Surrogate-model predictions

compound	space group	system	theory	remark	result
wurtzite GaN	-	interstitial Ni paired with a single Be atom replacing Ga at nearest-neighbour distance	surrogate HSE06	shallow levels aren't counted	ε(0/-1) − E_V 2.57 eV
3C-SiC	-	Cl on Si's site next to Sn on C's site	ML-estimated HSE06	shallow levels aren't counted	transition level for +1/0 relative to the VBM 1.91 eV
monoclinic HfO2	-	Se_O-Si_Hf complex	ML-predicted HSE06	shallow levels aren't counted	energy of the 0/-2 transition above the valence band top 5.18 eV
β-Ga2O3	-	1NN complex of N substituting for O with the O interstitial	ML-HSE06	shallow levels aren't counted	-1/-3 level, VBM-referenced 3.88 eV
silicon	-	1NN complex of one Cl atom in an interstitial position with the Co_i defect	surrogate HSE06	shallow levels aren't counted	thermodynamic +1/0 level above the valence band 0.67 eV
hexagonal La2O3	-	C replacing a La atom next to a K_i interstitial	ML-predicted HSE06	shallow levels aren't counted	location of ε(-4/-5) above the valence band edge 5.23 eV
monoclinic ZrO2	-	Fe_Zr substitutional defect adjacent to an interstitial F atom	surrogate HSE06	shallow levels aren't counted	transition level above valence band (+2/+1) 0.14 eV
theta-Al2O3	-	substitutional W on the Al site next to the C_i defect	ML-HSE06	shallow levels aren't counted	transition level above valence band (+1/0) 3.89 eV
wurtzite AlN	P63mc	interstitial Be atom and one Ba atom in place of a host Al atom side by side	ML-estimated HSE06	shallow levels aren't counted	+2/+1 level, VBM-referenced 0.5 eV
MgO	Fm-3m	Cl atom occupying an O site paired with a F_O substitution	ML-predicted HSE06	shallow levels aren't counted	transition level above valence band (+2/0) 6.15 eV
cubic In2O3	-	vanadium interstitial adjacent to Li on the In site	surrogate hybrid DFT (HSE06)	shallow levels aren't counted	(+2/+1) thermodynamic transition level above the valence band edge 0.48 eV
wurtzite BeO	P63mc	Ta-on-Be substitution in the first coordination shell of the Cl-on-O substitution	ML-predicted HSE06	shallow levels aren't counted	energy of the +3/+2 transition above the valence band top 3.33 eV
rutile (TiO2)	-	nearest-neighbour pair of substitutional N on the O site and Zn substituting for Ti	ML-estimated HSE06	shallow levels aren't counted	(+5/+3) level measured from the valence band maximum 0.78 eV
α-quartz SiO2	P3221	zinc atom occupying a silicon site paired with interstitial beryllium	ML-predicted HSE06	shallow levels aren't counted	0/-1 charge-state transition energy above the VBM 6.3 eV
cubic BAs	-	Y_B-N_i complex	ML-HSE06	shallow levels aren't counted	ε(0/-1) above the valence band maximum 0.73 eV
Hf0.5Zr0.5O2 in hafnia's polar orthorhombic form, with Hf and Zr in alternate (001) planes	-	Sc on Hf's site next to a vacancy of Hf	ML-predicted HSE06	shallow levels aren't counted	-3/-5 charge-state transition energy above the VBM 2.15 eV
zircon (ZrSiO4)	-	nearest-neighbor pair of interstitial Cr and substitutional C on the O sublattice	estimated HSE06	shallow levels aren't counted	thermodynamic +1/0 level above the valence band 3.33 eV
α-quartz GeO2	-	Mg at a site normally held by Ge with B at a site normally held by Ge as its nearest neighbour	ML-estimated HSE06	shallow levels aren't counted	location of ε(-1/-2) above the valence band edge 3.3 eV
hafnon (HfSiO4)	-	Mo substituting for Hf beside a La_Hf substitution	ML-predicted HSE06	shallow levels aren't counted	transition level above valence band (+1/0) 2.86 eV
cuprite Cu2O	-	F_O-La_Cu complex	estimated HSE06	shallow levels aren't counted	position of the +1/0 level above the VBM 1.85 eV
β-Si3N4	-	H interstitial directly beside the Te-on-N substitution	ML-HSE06	shallow levels aren't counted	thermodynamic +2/0 level above the valence band 2.41 eV
crystalline InGaZnO4, with Ga and Zn ordered in rows	-	one Mn atom in place of a host Zn atom and substitutional Y on the Zn site side by side	estimated HSE06	shallow levels aren't counted	E(+2/+1) − E_VBM 0.92 eV
orthorhombic Si2N2O	-	nearest-neighbour configuration of Mo occupying one Si site and an extra H atom between lattice sites	ML-predicted HSE06	shallow levels aren't counted	E(+2/+1) − E_VBM 1.26 eV
cubic Y2O3	Ia-3	I substituting for O and one La atom in place of a host Y atom side by side	ML-HSE06	shallow levels aren't counted	transition level above valence band (+4/+3) 0.03 eV
BN	F-43m	Ga on N's site next to Na on B's site	ML-estimated HSE06	shallow levels aren't counted	thermodynamic charge transition level (-1/-2) from the valence band 4.09 eV
CuAu-I ordered InGaAs2	P-4m2	one Zr atom in place of a host Ga atom as a nearest neighbour of a single Sb atom replacing Ga, an ordered alloy	ML-predicted HSE06	shallow levels aren't counted	energy of the +2/+1 transition above the valence band top 0.54 eV
cubic GaP	-	Mg on Ga's site next to Nb on Ga's site	ML-HSE06	shallow levels aren't counted	0/-1 level relative to the VBM 1.45 eV